This document contains no calculations or measurements, only machine-learned estimates of what each named method would give. Some random noise has been added.

With ML-estimated r2SCAN, the solute segregation energy (energy with the dopant at its preferred interface site less that with it in the semiconductor) for C49-TiSi2 (C49) on Ge (110) with an interstitial sulfur atom at the interface (remark: an idealized interface) is about -2.4 eV.
In the ML-estimated HSE06 description of the La_Ge-Ag_Ge associate in diamond-cubic Ge (Fd-3m, #227), the complex binding energy (neutral defects, energy released on pairing) is 1.3 eV.
Turning to W at an interstitial site next to an O-site vacancy (W_i–V_O) in tetragonal germania, the ML-estimated HSE06 E_bind (positive if bound) for neutral defects amounts to 3.11 eV.
Going by ML-estimated r2SCAN, the work of separation (relaxed, with the impurity staying on whichever surface gives the lower energy) for Ta2C (01-11) covered first with hydrogen at 4.6 atoms per nm² and then with W (110) (remark: not checked against measurements) should be about 3.2 J m⁻².
Turning to the O-W pair (O_{Si}–W_{Si}) in diamond cubic elemental silicon, the ML-estimated HSE06 pairing energy for neutral pair from neutral constituents (positive if bound) amounts to 2.44 eV.
In the ML-estimated HSE06 description of the vacancy-Br pair (V_C–Br_C) in 3C-SiC (#216), the complex binding energy (neutral defects, > 0 is attractive) is 3.0 eV.
Method: ML-estimated HSE06; property: binding energy E<sub>b</sub> (neutral defects, > 0 is attractive); structure: a H–Cr defect pair (H<sub>i</sub>–Cr<sub>i</sub>) in ZrSiO<sub>4</sub> (I4<sub>1</sub>/amd); value: 1.00 eV.
Checked the ML-estimated HSE06 binding energy (positive if they attract) (between neutral defects) for Sc on Hf's site next to interstitial Ti in monoclinic HfO2 (P21/c) and got 5.29 eV.
